Machine-learning estimates, not calculations

triclinic Te3SeO8(001) covered by γ′-Cu3Al(100) by ML-r²SCAN+rVV10 (remark: this method failed a lab check: work of separation) → separation work 0.6 J m-2
Pd-terminated PdCoO2(0001) covered by tantalum(110) by ML-r²SCAN+rVV10 (remark: this method has passed no lab check, and failed one on pairs that react) → ideal work of separation (W_sep) 6 J m-2
rhombohedral chromium triiodide (0001) covered by rhombohedral nickel chloride (0001) by ML-r²SCAN+rVV10 → separation work 0.3 J m-2
orthorhombic yttrium orthoaluminate (100) covered by cubic zinc sulfide (110) by ML-r²SCAN+rVV10 → separation work 1.4 J m-2
hexagonal lanthanum fluoride selenide (0001) covered by orthorhombic iridium monosilicide (011) by ML-r²SCAN+rVV10 (remark: this method failed a lab check: work of separation) → separation work 1 J m-2
Pnma BaCu2Se2(100) on P-3m1 Li2CeP2(0001) by ML-r²SCAN+rVV10 → separation work 1.2 J m-2
platinum silicide (011) covered by platinum(111) by ML-r²SCAN+rVV10 (remark: this method has passed no lab check, and failed one on pairs that react) → ideal work of separation (W_sep) 3.6 J m-2
Fm-3m YB12(110) on Fd-3m Lu2Sn2O7(110) by ML-r²SCAN+rVV10 (remark: this method failed a lab check: work of separation) → separation work 2.2 J m-2
triclinic CaGe2O5(100) covered by face-centered cubic nickel(100) by ML-r²SCAN+rVV10 (remark: this method failed a lab check: work of separation) → separation work 1.7 J m-2
sillenite bismuth silicon oxide (110) covered by cubic strontium chloride (110) by ML-r²SCAN+rVV10 → separation work 0.8 J m-2
Im-3m Ta(110) on Fd-3m PrPt2(111) by ML-r²SCAN+rVV10 → separation work 3.7 J m-2
cubic thallium bromide (110) covered by ε-Cu15Si4(110) by ML-r²SCAN+rVV10 (remark: this method failed a lab check: work of separation) → separation work 0.9 J m-2
hexagonal indium nitride (11-20) covered by cubic FeCo(110) by ML-r²SCAN+rVV10 (remark: this method failed a lab check: work of separation) → separation work 3.2 J m-2
Ti-terminated titanium silicon carbide (0001) covered by zinc(0001) by ML-r²SCAN+rVV10 (remark: this method has passed no lab check, and failed one on pairs that react) → ideal work of separation (W_sep) 3.4 J m-2
PbFCl-type barium hydride chloride (001) covered by orthorhombic BaAg2(112) by ML-r²SCAN+rVV10 (remark: this method failed a lab check: work of separation) → separation work 0.4 J m-2
hexagonal tantalum diboride (10-12) covered by AuCu3-type TmIn3(100) by ML-r²SCAN+rVV10 → separation work 3.1 J m-2
Pnma SrNbO3(100) on Fddd Sc2Se3(001) by ML-r²SCAN+rVV10 (remark: this method failed a lab check: work of separation) → separation work 1.7 J m-2
orthorhombic silver copper sulfide (001) covered by 1T-PtTe2(0001) by ML-r²SCAN+rVV10 (remark: this method failed a lab check: work of separation) → separation work 0.7 J m-2
tetragonal barium trisulfide (100) covered by CrB-type nickel monoboride (111) by ML-r²SCAN+rVV10 (remark: this method failed a lab check: work of separation) → separation work 1.1 J m-2
hexagonal beryllium(0001) covered by cubic YZn(111) by ML-r²SCAN+rVV10 → separation work 2.6 J m-2
P6/mmm LaGa2(0001) on Fm-3m LaN(100) by ML-r²SCAN+rVV10 (remark: this method failed a lab check: work of separation) → separation work 1.6 J m-2
Pm-3n V3Sn(100) on F-43m BAs(110) by ML-r²SCAN+rVV10 (remark: this method failed a lab check: work of separation) → separation work 2.6 J m-2
AlB2-type yttrium disilicide (11-20) covered by hexagonal tantalum disilicide (10-11) by ML-r²SCAN+rVV10 → separation work 2.2 J m-2
cubic LuPd(111) covered by CrB-type nickel monoboride (010) by ML-r²SCAN+rVV10 → separation work 3 J m-2
R-3m CuInO2(11-20) on P63/mmc WS2(0001) by ML-r²SCAN+rVV10 → separation work 0.5 J m-2
scheelite-type SrZnF4(001) covered by fcc palladium(100) by ML-r²SCAN+rVV10 (remark: this method failed a lab check: work of separation) → separation work 0.6 J m-2
half-Heusler ZrCoBi(110) covered by orthorhombic ruthenium diarsenide (010) by ML-r²SCAN+rVV10 → separation work 1.9 J m-2
cubic zirconium oxysulfide (110) covered by tetragonal tin dioxide (100) by ML-r²SCAN+rVV10 → separation work 0.9 J m-2
P4/nmm Ta2Se(001) on Pm-3m MgAg(100) by ML-r²SCAN+rVV10 → separation work 1 J m-2
Au(001) on CaZrO3(001) (orthorhombic perovskite structure) by ML-r²SCAN+rVV10 (remark: this method failed a lab check: a work of adhesion's change between two substrates) → ideal work of separation (W_sep) 0.9 J m-2
tetragonal ditantalum boride (001) covered by fcc rhodium(110) by ML-r²SCAN+rVV10 → separation work 5.9 J m-2
L12 VIr3(111) covered by hexagonal vanadium aluminum carbide (0001) by ML-r²SCAN+rVV10 → separation work 5.9 J m-2